Estimates, from a fitted model

For each compound: ML-estimated high-frequency dielectric constant; ML-estimated atomic volume Ω [Å³]; ML-estimated formation enthalpy per atom [eV per atom]; ML-estimated melting temperature [kelvin]
Sr$_3$Sb$_2$: 9 36.7 -1.14 1700
RuTe0.196Se1.764: 15 18.00 -0.55 1600
V$_2$NiS$_5$: 18 16.32 -0.86 1200
RbFeC$_2$O$_6$: 3.1 13.04 -1.73 1000
KCo(MoO$_4$)$_2$: 3.7 15.97 -1.92 1200
Cs4Bi2Br9Cl: 3.7 38.6 -1.46 830
Os$_{0.8}$Te$_{0.2}$O$_2$: 11 11.73 -1.04 1500
Rb$_2$GeAs$_2$: 5.9 33.3 -0.47 920
RbC$_3$IF$_3$: 2.7 19.62 -1.09 520
Zn$_{0.1}$Cd$_{0.9}$As$_2$: 11 25.1 -0.10 900
Li$_2$As$_2$Si: 7.7 19.23 -0.51 1200
Mn$_{0.67}$Sn$_{0.33}$Se: 11 23.2 -0.65 1200
Ba$_3$Sb$_3$N$_7$: 5.9 18.46 -0.29 1200
Rb$_3$AlTe$_3$: 4.0 41.7 -1.13 950
Be$_2$Zn$_3$F$_{10}$: 2.0 11.14 -3.01 1000
GeAs2S6: 6.1 24.7 -0.23 680
Rb12Mg3Mn2Te11: 4.0 40.5 -1.14 1000
Cu2Mo3O8 (P63mc): 10 10.94 -1.66 1400
Al$_{0.8}$Ga$_{0.2}$N: 4.3 10.63 -1.47 2500
Rb3YbMgH8: 3.2 16.76 -0.45 820
Ba$_3$LiGd$_6$FeO$_{14}$: 4.3 14.76 -3.31 2000
In$_{0.98}$Ga$_{0.02}$As: 12 27.8 -0.29 1200
Ba$_2$Cu$_4$Se$_3$Cl$_2$O$_{11}$: 3.6 16.20 -1.46 1100
CeClS: 4.9 24.4 -2.59 1700
Zr3BBr3N4: 4.9 19.19 -1.66 1400
PtP$_3$ (Im$\bar{3}$): 16 16.61 -0.57 1600
Na$_4$TeCl$_2$O$_9$: 2.4 14.28 -1.10 750
Al$_{0.12}$Ga$_{0.38}$In$_{0.5}$P$_{0.99}$Si$_{0.01}$ (F$\bar{4}$3m): 9 22.7 -0.45 1300
Tb$_{0.74}$Ca$_{0.26}$MnO$_3$: 5.5 11.27 -2.94 2000
HVO$_3$: 4.2 10.97 -1.91 630
In$_2$FeTe$_4$: 10 32.1 -0.33 1000
CsDyGe2O8: 2.8 17.35 -2.00 1400